Task: estimate the ML-r2SCAN+U+rVV10 result for Rb₇Mg₇MnV₇Br₄₅ (R3).
Answer: average electron effective mass 13.1 m_0

Q: What does ML-r2SCAN give for Pr₂W₂O₉ (P2₁/c)?
A: The average electron effective mass is 4.1 m_0.

Task: estimate the ML-r2SCAN+rVV10 result for Ho(C2O4)N·4H2O (C2/c).
Answer: average electron effective mass 5.4 m_0

Q: What does ML-r2SCAN give for Cs2LiRhH6 (P-3m1)?
A: The average electron effective mass is 1.04 m_0.

Task: estimate the ML-r2SCAN+rVV10 result for Rb₂NaInAs₂ (Ibam).
Answer: average electron effective mass 0.154 m_0

Q: What does ML-r2SCAN+U give for BaLaF5 (P63/mmc)?
A: The average electron effective mass is 35 m_0.

Task: estimate the ML-r2SCAN result for Y2Mg3Tl2O9 (Cm).
Answer: average electron effective mass 0.42 m_0

Q: What does ML-r2SCAN give for Rb₆Br₂Cl₂O (R3̄c)?
A: The average electron effective mass is 0.44 m_0.

Q: What does ML-r2SCAN+U give for Cu2FeSc4AlO10 (P-6m2)?
A: The average electron effective mass is 11.5 m_0.

Task: estimate the ML-r2SCAN+rVV10 result for RbTe (P-6m2).
Answer: average electron effective mass 0.30 m_0

Q: What does ML-r2SCAN+rVV10 give for Mo₄H₆N₂OS (P2₁2₁2₁)?
A: The average electron effective mass is 1.87 m_0.

Task: estimate the ML-r2SCAN result for RbH4C2PO6 (P21).
Answer: average electron effective mass 9.3 m_0

Q: What does ML-r2SCAN+U give for Be₂CuO₃F₃ (Aea2)?
A: The average electron effective mass is 1.69 m_0.

Task: estimate the ML-r2SCAN result for Li2(SH)I (P-31m).
Answer: average electron effective mass 0.48 m_0

Q: What does ML-r2SCAN give for Cs₃AcNb₂O₈ (P3̄m1)?
A: The average electron effective mass is 0.62 m_0.

Q: What does ML-HSE06 with spin-orbit coupling where it matters, over all directions give for Bi₆SbTe₁₁Se₆ (P2₁) (carriers: electrons)?
A: The average electron effective mass is 0.68 m_0.

Task: estimate the ML-r2SCAN+rVV10 result for Li₃InSe₂Cl₂ (P4̄m2).
Answer: average electron effective mass 0.40 m_0

Task: estimate the ML-r2SCAN+rVV10 result for C16H26Cl2Bi4O4Pt (P-1).
Answer: average electron effective mass 3.3 m_0

Task: estimate the ML-r2SCAN, without spin-orbit coupling, over all directions result for Cd₂Sn₂AsP₃ (C2).
Answer: average electron effective mass 0.064 m_0

Task: estimate the ML-r2SCAN+U+rVV10 result for W₄PCl₁₁ (P1).
Answer: average electron effective mass 10.7 m_0

Q: What does ML-r2SCAN+rVV10 give for K₃YSb₂Te₆ (C2/m)?
A: The average electron effective mass is 0.40 m_0.

Task: estimate the ML-r2SCAN result for Li₅PSO₃ (I4̄m2).
Answer: average electron effective mass 0.73 m_0

Task: estimate the ML-r2SCAN+rVV10 result for InSbSi₂Te₆ (P312).
Answer: average electron effective mass 0.29 m_0

Q: What does ML-r2SCAN+rVV10 give for Na₂Y₂Te₃Se (P3m1)?
A: The average electron effective mass is 0.54 m_0.

Q: What does ML-r2SCAN give for Ba4YTa2BiO12 (Cm)?
A: The average electron effective mass is 0.94 m_0.

Task: estimate the ML-r2SCAN+rVV10 result for Sb(SO₄)F₃ (C2/m).
Answer: average electron effective mass 0.91 m_0

Task: estimate the ML-r2SCAN result for DyGa₃Ag₂₈Se₂₀ (P1).
Answer: average electron effective mass 0.142 m_0

Q: What does ML-r2SCAN+rVV10 give for Zn₃In₈Hg₆Se₆S₁₃ (P1)?
A: The average electron effective mass is 0.161 m_0.

Task: estimate the ML-r2SCAN result for Fr₂LiMnBF₁₀ (C2/c).
Answer: average electron effective mass 21.7 m_0

Q: What does ML-r2SCAN+rVV10 give for CaSnF₆ (P4₂/mcm)?
A: The average electron effective mass is 0.74 m_0.

Task: estimate the ML-r2SCAN result for Y4C2O7S3 (I41/amd).
Answer: average electron effective mass 1.55 m_0

Q: What does ML-r2SCAN+rVV10 give for Na₄Ag₂Se (I4̄2d)?
A: The average electron effective mass is 0.37 m_0.